Predictions of a model fitted to DFT for known or invented materials:

When the rhombohedral BaSnF6(01-12)/orthorhombic Ca3SiO(001) interface is calculated with ML-r²SCAN+rVV10 (remark: this method failed a lab check), the work of separation is 1.9 J/m².
When the (100) surface of Ba2MgIn2As4 (barium magnesium indium arsenide) in C2/m is calculated with ML-r²SCAN+rVV10, the ionization potential is 4.3 eV.
We ran ML-r²SCAN with HSE06 band edges on a Nb atom occupying a Hf lattice site (Nb_Hf) in orthorhombic perovskite strontium hafnate in Pnma (remark: further charges may be stable) and found that its transition level above valence band (0/-1) is 4.7 eV.
When the orthorhombic antiperovskite Sr3SiO(010)/tetragonal ThOTe(001) interface is calculated with ML-r²SCAN+rVV10 (remark: this method failed a lab check), the work of separation is 0.8 J/m².
When Au2Al7N7 (gold aluminum nitride) in P3m1 is calculated with ML-DFT (r2SCAN), the shear modulus is 88 GPa.
We ran ML-r²SCAN+rVV10 on amorphous germanium tin zinc hafnium oxide (Sn/(Ge+Sn+Zn+Hf) = 0.28, Zn/(Ge+Sn+Zn+Hf) = 0.23, Hf/(Ge+Sn+Zn+Hf) = 0.2) (remark: a learned potential made the glass) and found that its density is 6.4 g/cm³.
We ran ML-r²SCAN+rVV10 on Pt3S4 in C2/m and found that its estimated band gap is 0.0 eV.
We ran ML-hybrid DFT (HSE06) on FeNiRhO4 (iron nickel rhodium oxide) in Imma and found that its estimated band gap is 2.3 eV.
We ran ML-r²SCAN+rVV10 on the In_Ga–Ga_In double antisite in In3GaSeS3 in Pm (charge: 0) and found that its energy to exchange two nearby atoms is 0.3 eV.
When the (10-1) surface of Zn4V2O9 (zinc vanadium oxide) in P21 (from the bulk band edges) is calculated with ML-DFT (r2SCAN), the ionization potential is 7.1 eV.
We ran ML-r²SCAN+rVV10 on a neutral Ru monovacancy (V_Ru) in Rh2RuTe6 (rhodium ruthenium telluride) in C2/m (Ru-rich) and found that its formation energy is 1.8 eV.
When a dilute solid solution of barium in Mo (molybdenum) is calculated with ML-DFT (r2SCAN), the heat of solution from its element is 6.2 eV.